ML-r²SCAN predicts that MgSiOxNy glass (Mg:Si = 67:33, O:N = 70:30) (remark: a learned potential made the glass) has a formation energy E_f of -2.30 eV atom⁻¹.
ML-HSE06 predicts that amorphous germanium-silicon-selenium (34 at.% Ge, 29 at.% Si and 37 at.% Se) (remark: a learned potential made the glass) has an estimated band gap excluding tail states of 1.82 eV.